Formula, Space group, Case, Method, Remark, Result
"junction between aluminum arsenide and Al₀.₈₇₅Ga₀.₁₂₅As₀.₆₂₅Sb₀.₃₇₅, coherently strained to (001)-oriented GaAs", -, -, ML-HSE06 + spin-orbit coupling, this method failed a lab check, valence band step from Al₀.₈₇₅Ga₀.₁₂₅As₀.₆₂₅Sb₀.₃₇₅ to AlAs -0.8 eV
LiZrNiAl, F4̄3m, -, ML-r2SCAN+rVV10, -, estimated bandgap energy 0.9 eV
P-3m1 Rb2PtC2(10-10) on I4/mmm Ca4As2O(001), -, -, ML-r2SCAN+rVV10 with HSE06 band edges, -, valence band step from Ca₄As₂O to Rb₂PtC₂ 0.4 eV
Ca3SbGe, Pm-3m, -, ML-r2SCAN+rVV10, -, formation enthalpy -0.8 eV per atom
"glassy Si-Sc-O-N (cation ratio Si:Sc = 88:12, N/(N+O) = 0.35)", -, -, ML-r2SCAN with HSE06's shift, a learned potential made the glass; this method failed a lab check, estimated Tauc gap energy ET 4.8 eV
Sr₃Pt₂P₃, P6̄2m, (0001) surface, ML-r²SCAN, -, work function Φ 2.0 eV
a-SiO₂/a-HfO₂ interface with Cs–Ti oxide interlayer (cation ratio 75:25), -, -, ML-r²SCAN, a learned potential made the glass; this method failed a lab check; the HfO2 is largely crystalline, Vth shift -1.72 V
glassy AlTiSrLaOx (Al:Ti:Sr:La = 72:13:9:6), -, -, ML-r2SCAN+rVV10, a learned potential made the glass, density ρ 3.6 g/cc